FePAs (Pmn21) by ML-r2SCAN shifted to the HSE06 gap → Δn at 589 nm 0.66
monoclinic NbBiO<sub>4</sub> (C2) by ML-r2SCAN+U shifted to the HSE06 gap → Δn at 589 nm 0.147
K2LaTe6UY (Pc) by ML-r2SCAN+rVV10 shifted to the HSE06 gap → Δn at 589 nm 0.35
K2U(PO4)2 (P-3) by ML-r2SCAN+U shifted to the HSE06 gap → Δn at 589 nm 0.0097
RbYGeSe3 (P21/m) by ML-r2SCAN+rVV10 shifted to the HSE06 gap → Δn at 589 nm 1.12
tetragonal Na<sub>2</sub>RaSnS<sub>4</sub> (I-42m) by ML-r2SCAN+rVV10 shifted to the HSE06 gap → Δn at 589 nm 0.032
orthorhombic CaSc<sub>4</sub>O<sub>7</sub> (Pmn2<sub>1</sub>) by ML-r2SCAN shifted to the HSE06 gap → Δn at 589 nm 0.049
triclinic K<sub>2</sub>LiNp<sub>2</sub>CuSe<sub>6</sub> (P-1) by ML-r2SCAN+rVV10 shifted to the HSE06 gap → Δn at 589 nm 0.78